Within ML-DD-r²SCANH with spin-orbit coupling, Al5 As3 Se3 in #25 is found to have an estimated band gap Eg of 2.43 eV. Al2 Mg2 Rh5 Sn1 (211) in #123 was studied in ML-RPBE, where its energy of nitrogen adsorption with the revised Perdew–Burke–Ernzerhof (RPBE) functional equals 0.20 eV. Within ML-r²SCAN+rVV10 with HSE06 band edges, 1L-BiOBr in contact with Ti3C2Cl2 (remark: this method failed a lab check) is found to have a Schottky barrier height for electrons of -0.15 eV. Within ML-r2SCAN, NaTaWS4 in Pmmn is found to have a compression modulus of 61 GPa.